Rough figures, taken from calculations and perturbed at random

Formula & Symmetry & Case & Method & Remark & Result \\
\hline
zinc-blende aluminum arsenide & F$\bar{4}$3m, no. 216 & $\mathrm{N_{i}}$ migration, net charge 0, unpaired electrons: 1 & approximate HSE06 & - & migration barrier (in all three dimensions) 1.77 eV \\
ordered zinc-blende In$_{0.5}$Ga$_{0.5}$As & P$\bar{4}$m2, no. 115 & $\mathrm{Ta_{i}}$ migration, doubly positive, unpaired electrons: 1 & approximate r2SCAN & The search reached its limit of time before it had tried every likely hop, so a lower path is likelier than usual & migration barrier (within the (0 0 1) plane) 1.11 eV \\
MgO & Fm-3m & F migration by the vacancy mechanism, rock-salt, on O's site, paired with a vacancy of O, charge +1 & approximate HSE06 & At the highest saddle the closed shell isn't the lowest electronic state & migration barrier (in all three dimensions) 4.31 eV \\
zinc-blende ZnTe & F$\bar{4}$3m, no. 216 & $\mathrm{Na_{i}}$ migration, singly positive & approximate r2SCAN & - & migration barrier (in all three dimensions) 1.32 eV \\
hexagonal boron nitride & P6$_3$/mmc, no. 194 & $\mathrm{Br_{i}}$ migration, singly negative & approximate HSE06 & - & migration barrier (within the (0 0 1) plane) 0.09 eV \\
hcp cobalt & P6$_3$/mmc, no. 194 & $\mathrm{B_{i}}$ migration & approximate r2SCAN & - & migration barrier (within the (0 0 1) plane) 0.82 eV \\
tetragonal zirconia & P4$_2$/nmc, no. 137 & $\mathrm{Cu_{i}}$ migration, doubly positive, unpaired electrons: 1 & approximate r2SCAN & r2SCAN's barrier changed by +0.36 eV from the smaller supercell to the larger, so it may not be converged in the cell's size; With this defect the whole of the smaller supercell can distort from the tetragonal structure, and fall in r2SCAN by 0.7 eV; The lowest form's or the saddle's largest moves, in the smaller cell and then in HSE06, add up to over 0.8 Å, so HSE06's value is less sure & migration barrier (in all three dimensions) 2.46 eV \\
orthorhombic nickel monosilicide & Pnma, no. 62 & diffusion of the $\mathrm{Zn_{Ni}}$-$\mathrm{V_{Ni}}$ complex & approximate r2SCAN & - & migration barrier (along [0 1 0]) 2.36 eV \\
3C-silicon carbide & F$\bar{4}$3m, no. 216 & $\mathrm{F_{i}}$ migration, singly negative & approximate r2SCAN & At the lowest form or the saddle a carrier is only weakly bound, and spreads over much of the supercell; At the highest saddle the closed shell isn't the lowest electronic state & migration barrier (in all three dimensions) 2.59 eV \\
ordered crystalline IGZO & P2/m, no. 10 & $\mathrm{Mg_{i}}$ migration, doubly positive & approximate r2SCAN & - & migration barrier (along [0 1 0]) 1.06 eV \\
rutile tin dioxide & P4$_2$/mnm, no. 136 & interstitial vanadium diffusion, net charge +4, unpaired electrons: 1 & approximate HSE06 & - & migration barrier (along [0 0 1]) 0.56 eV \\
hexagonal lanthanum oxide & P$\bar{3}$m1, no. 164 & $\mathrm{Cr_{i}}$ migration, triply positive, unpaired electrons: 3 & approximate HSE06 & The lowest form's or the saddle's largest moves, in the smaller cell and then in HSE06, add up to over 0.8 Å, so HSE06's value is less sure & migration barrier (within the (0 0 1) plane) 1.47 eV \\